Estimated by a model fitted to DFT

Crystal & Method & Remark & Ideal work of separation (W$_{sep}$) [J/m2] \\
\hline
C-terminated Ti$_{3}$AlC(111) (antiperovskite structure)–Cr(110) interface & ML-r2SCAN+rVV10 & this method has passed no lab check, and failed one on pairs that react & 4.72 \\